To the reader: each result here is what a machine-learned model estimates the named functional would give, not a calculation or measurement. Some random noise has been added.

We consider one B atom in place of a host Si atom where Ni meets Si(001) (remark: an idealized interface), for which the estimated r2SCAN interface segregation energy is -0.69 eV.
Going by estimated r2SCAN, the segregation energy (negative when the best interface site is more stable than a site inside the semiconductor) for a single S interstitial located at the Si(001)/Hf3Si2 boundary (remark: an idealized interface) should be -1.57 eV.
Estimated interface segregation energy (lowest-energy interface site minus semiconductor bulk site) for S at an interstitial site at the boundary between Si(001) and a film of TiN (rock salt) (remark: an idealized interface) (estimated r2SCAN): about -1.9 eV.
The predicted bulk-to-interface transfer energy (dopant energy at the best interface site minus that in the semiconductor) for the Sb_Si substitutional defect at an interface site in the TaV2/Si(110) stack (remark: an idealized interface), using estimated r2SCAN, is -0.6 eV.
[estimated r2SCAN] The interface segregation energy (lowest-energy interface site minus semiconductor bulk site) for substitutional In on the Si site at the junction of Mo3P (relaxed from COD 4333614) and Si(111) (remark: an idealized interface) is about -1.3 eV.
In the estimated r2SCAN description of interstitial Pd placed at the Al (fcc)-on-Si(111) interface (remark: an idealized interface), the segregation energy (dopant energy at the best interface site minus that inside the semiconductor) is -2.29 eV.
In estimated r2SCAN, the segregation energy per atom (most stable interface position minus a position inside the semiconductor) associated with the Pt (fcc)/Ge(111) interface with As occupying one Ge site (remark: an idealized interface) is -1.0 eV.
With estimated r2SCAN, the interfacial dopant segregation energy for the Sb_Si substitutional defect placed at the Li-on-Si(001) interface (remark: an idealized interface) is -3.0 eV.
Our estimated r2SCAN estimate of the segregation energy (dopant energy at the best interface site minus that inside the semiconductor) for one As atom in place of a host Ge atom placed at the V3Ge-on-Ge(110) interface (remark: an idealized interface) is about -1.2 eV.
[estimated r2SCAN] The segregation energy (best interface site versus semiconductor bulk, negative values favour pile-up) for interstitial Au at an interface site in the YSe/SiGe(001) stack (remark: an idealized interface) is -2.8 eV.
Within the estimated r2SCAN approximation, the interfacial dopant segregation energy for an interstitial B atom at the interface of NiAl on Si(110) (remark: an idealized interface) takes the value about -3.1 eV.
Based on estimated r2SCAN, the interfacial segregation energy for an interstitial Cl atom sitting between the RhGe (MnP type) film and the Si(001) surface (remark: an idealized interface) is estimated at about -1.40 eV.
With the estimated r2SCAN functional, the segregation energy (dopant energy at the best interface site minus that inside the semiconductor) for Be at a site normally held by Si placed at the amorphous Al0.6Ti0.4O1.7-on-Si(001) interface (remark: an idealized interface; a learned potential made the glass) works out to -0.3 eV.
For the Pt/SiGe(001) heterointerface hosting substitutional Ga on the Si site (remark: an idealized interface), the estimated r2SCAN dopant segregation energy (best interface site relative to the semiconductor interior, negative if the interface is preferred) is -0.5 eV.
